Ga3Co4Ru2 (R3m) | ML-r²SCAN | interband ε2 at 1.25 eV: 36.6
Zr4CoPd3 (Pm) | ML-r²SCAN | interband ε2 at 1.25 eV: 32.3
Sr2Ni5Sn4 (Fmmm) | ML-r²SCAN | interband ε2 at 1.25 eV: 17.4
TaPt2Zn (P4/mmm) | ML-r²SCAN | interband ε2 at 1.25 eV: 30.9
YSr2ThPt (I4/mmm) | ML-r²SCAN | interband ε2 at 1.25 eV: 23.6
YAg5Ga7 (Imm2) | ML-r²SCAN | interband ε2 at 1.25 eV: 48.9
La6Mg8Cu3Ag6 (P4mm) | ML-r²SCAN | interband ε2 at 1.25 eV: 28.2
V2TaAl (Cmcm) | ML-r²SCAN | interband ε2 at 1.25 eV: 35.3
Sc2Zn4CuNi6Ir (P1) | ML-r²SCAN | interband ε2 at 1.25 eV: 36.2
BaTi2Ir9 (Cccm) | ML-r²SCAN | interband ε2 at 1.25 eV: 43.3
Al7GaCu6 (I-42d) | ML-r²SCAN | interband ε2 at 1.25 eV: 37.9
Ta10Ga6C (P-31m) | ML-r²SCAN | interband ε2 at 1.25 eV: 25.7
ZrTi5Mn6 (Cmmm) | ML-r²SCAN | interband ε2 at 1.25 eV: 19.1
Ca3Mg2Hg3 (P63/mcm) | ML-r²SCAN | interband ε2 at 1.25 eV: 28.8
SrTh2PdGe (I4mm) | ML-r²SCAN | interband ε2 at 1.25 eV: 24.4
PdAu4Zn2Ge (R-3m) | ML-r²SCAN | interband ε2 at 1.25 eV: 33.9
YRhSn (P-62m) | ML-r²SCAN | interband ε2 at 1.25 eV: 16.2
CaRh2Sb (P63/mmc) | ML-r²SCAN | interband ε2 at 1.25 eV: 25.2
Sr20Ag33 (C2/m) | ML-r2SCAN+rVV10 | interband ε2 at 1.25 eV: 22.7
Sc3PtCu2In3 (P-62m) | ML-r²SCAN | interband ε2 at 1.25 eV: 27.2
Ag2NiF6 (P42/mnm) | ML-r2SCAN+U | interband ε2 at 1.25 eV: 5.02
Y6SiAs2Te3 (C2/m) | ML-r2SCAN+rVV10 | interband ε2 at 1.25 eV: 2.65
Ca2LaScMn4Cu4Sn4 (Amm2) | ML-r²SCAN | interband ε2 at 1.25 eV: 26.4
Sc2ZnIn9 (P4/mmm) | ML-r²SCAN | interband ε2 at 1.25 eV: 58.2